Estimates, from a fitted model

Each compound, then its ML-estimated shear modulus [GPa]
Pr2O2Fe2OS2: 49
CsMn2NiF7: 31
Ca2SbBr: 20
Sr2SClO2: 25
TaMn1.8432Ir0.0768: 110
Zn5Si0.1Sb0.9B2: 49
Nd(YS2)3: 34
Hf0.8Zr0.2Br2.87: 10
Mn0.7Tl0.3: 34
Sr7BTe7Cl3: 16
Pr3Sn2: 30
Al1.85Cr0.15O3: 130
Hf5B6Mo: 180
NdTaCr2O7: 100
Ti1.96Pt0.04Al20.2: 45
FePF8: 12
Gd2BaAl2O7: 90
Ta0.08Hf2.92AlC2: 120
Cs0.2Rb2.8GaF6: 15
Al0.8Co6.32W0.528Mo0.352: 100
SeS2 (P41212): 7.1
Ti2AlFe: 65
CsC: 5.8
Ti3Si0.79Ge0.21C2: 140
NaBr0.4Cl0.6: 13
Cd2Mg: 19
YGa2N2: 90
Nd23Tb6: 17
CrCoPt: 100
HoHSe: 62
As2Cd0.85GeZn0.15: 31
SbMo3: 100